Output of a DFT surrogate (not first-principles results).

ML-r²SCAN with HSE06 band edges predicts that Nb6C5 on c-BN(001) (remark: this method failed a lab check) has a hole barrier of 2.80 eV.